All values below are estimates from a machine-learned model of what the named method would give, not calculations or measurements. Some random noise has been added.

ML-estimated r2SCAN meta-GGA predicts the energy of segregation (dopant at the optimal interface site minus dopant in the semiconductor) for one Mn atom in an interstitial position at the Si(100) face beneath a layer of Ga (remark: an idealized interface) to be about -1.9 eV.
At the ML-estimated HSE06 hybrid DFT level, the binding energy (positive if they attract) (between neutral defects) for As on Se's site next to interstitial O in zinc-blende ZnSe (F-43m) is about 1.5 eV.
Evaluating the relaxed separation energy per unit area for Ni(111) deposited over 3.4 atoms of O per square nanometre on VN(110) (remark: this method has passed no lab check, and failed one on pairs that react) with ML-estimated r2SCAN+rVV10 gives 2.6 J/m².
The incremental binding energy (separate cluster and interstitial minus the combined complex, all neutral) for a vacancy whose nearest neighbours include two P in diamond cubic Si (#227) with a single Co interstitial attached, according to ML-estimated HSE06 hybrid DFT, is 3.7 eV.
What does ML-estimated r2SCAN+rVV10 give for the relaxed film-substrate work of separation of Ti-terminated Ti2AlN(0001) coated with Bi(0001), with 4.9e14 atoms/cm² of Cl at the boundary (remark: this method has passed no lab check, and failed one on pairs that react)? about 0.8 J/m².
According to ML-estimated r2SCAN meta-GGA, the interfacial segregation energy for interstitial H at an interface site in the PtGe/Si(111) stack (remark: an idealized interface) equals -0.3 eV.
For interstitial N next to interstitial Pd in diamond-cubic Ge (Fd-3m), ML-estimated HSE06 hybrid DFT gives the binding energy of the complex for neutral defects (energy cost of separating the pair) as 1.32 eV.
Method: ML-estimated HSE06 hybrid DFT; property: binding energy (positive if they attract) (between neutral defects); structure: the La$_{Ge}$-Ba$_{Si}$ associate in zinc-blende Si$_{0.5}$Ge$_{0.5}$ (ordered alloy structure); value: about 2.08 eV.
We consider the Rh(001)/CaTiO3(100) boundary decorated with 9.8 S atoms per square nanometre (remark: this method failed a lab check: a work of adhesion's change between two substrates), for which the ML-estimated r2SCAN+rVV10 relaxed work of separation (cost per unit area of detaching the film, with the impurity on the more favourable face) is about 0.7 J/m².
If ML-estimated r2SCAN meta-GGA is used for an interstitial Nb atom at the boundary between Si(111) and a film of LaRh3 (relaxed from COD 1539391) (remark: an idealized interface), the resulting segregation energy is -2.4 eV.
According to ML-estimated r2SCAN+rVV10, the relaxed work of separation for the interface between Pd(111) and polar orthorhombic hafnia-type HfO2(210) containing a sheet density of 8.8e14 F atoms per cm² (remark: this method failed a lab check: a work of adhesion's change between two substrates) equals 1.77 J/m².
For one H atom in place of a host Se atom and Cl occupying one Se site on neighbouring sites in 1L MoSe2, the binding energy (separated minus paired, all defects neutral) at the ML-estimated HSE06 hybrid DFT level of theory is 1.30 eV.
The short answer is that the ML-estimated HSE06 hybrid DFT association energy for neutral defects (isolated defects minus complex) for interstitial Pd paired with interstitial vanadium in tetragonal germania is 2.1 eV.
The predicted relaxed film-substrate work of separation for Co(0001) on SrO-terminated SrTiO3(001) with 2.6 atoms/nm² of H trapped beneath the film (remark: this method failed a lab check: a work of adhesion's change between two substrates), using ML-estimated r2SCAN+rVV10, is 0.74 J/m².
Evaluating the binding energy of the complex (neutral pair from neutral constituents, energy released on pairing) for a substitutional chromium impurity at the silicon site paired with a substitutional strontium impurity at the silicon site in Si2N2O (Cmc2_1) with ML-estimated HSE06 hybrid DFT gives 2.00 eV.
ML-estimated r2SCAN+rVV10 predicts the separation energy per unit area (after relaxation, impurity kept on the side that minimizes the energy) for the Cr(110)/NaCl(001) boundary decorated with O at an areal density of 9.7 nm^-2 (remark: this method failed a lab check: a work of adhesion's change between two substrates) to be 0.54 J/m².
The ML-estimated HSE06 hybrid DFT functional places the vacancy-dopant cluster binding energy (amount by which the neutral cluster lies below all its isolated neutral parts) for the vacancy-centred GeAl3V cluster in diamond cubic Si (Fd-3m) at 3.94 eV.
